Output of a DFT surrogate for possibly hypothetical materials (not calculations)

With ML-r²SCAN, we obtain for BaPd₈Al₂ [Immm, no. 71] a reflectance (λ = 550 nm) of 56 %. Calculations on Ag₁₅Al₄Si [P4/mmm, no. 123] with ML-r²SCAN yield a reflectance (λ = 550 nm) of 73 %. With ML-r²SCAN, we obtain for YRuIrSi₂ [I4̄m2, no. 119] a reflectance (λ = 550 nm) of 46 %. Calculations on Zn3Ga2Ru3 [Immm] with ML-r²SCAN yield a reflectance (λ = 550 nm) of 50 %.